As discussed, the ML-estimated highest zone-centre phonon frequency of NbB₄ is 913 cm^-1.
% LuIrO₃: ML-estimated highest zone-centre phonon frequency = 650 cm⁻¹
Parameter used for AlNi₂As₃O₈ — ML-estimated highest phonon frequency: 100 meV
Ge₀.₀₃Sn₂.₉₇N₄'s room-temperature ML-estimated highest optical phonon frequency is 24 THz.
# ML-estimated highest zone-center phonon frequency of HoPdSb: 154 cm-1
Sr₃Fe₆Si₂Ge₈ sample notes — ML-estimated highest phonon frequency should be 365 cm⁻¹.
As discussed, the ML-estimated maximum zone-centre phonon frequency of GeMoAs is 313 cm^-1.
Moreover, AlAs0.8P0.2 has an ML-estimated highest phonon frequency of 415 cm^-1.